# Surrogate-model predictions for real and hypothetical materials (not simulated directly)

With ML-r²SCAN, we obtain for RuNbRe2 (space group Fm-3m) a mass density of 15.5 g/cm³.
With ML-r²SCAN, we obtain for Cu5O4(PO4)2 (space group P21/c) a mass density of 4.46 g/cm³.
Calculations on Pd3AuGa2 (space group P4/mmm) with ML-r²SCAN yield a mass density of 12.1 g/cm³.
Calculations on Cs2Ag2SeTe (space group P21/m) with ML-r2SCAN+rVV10 yield a mass density of 5.23 g/cm³.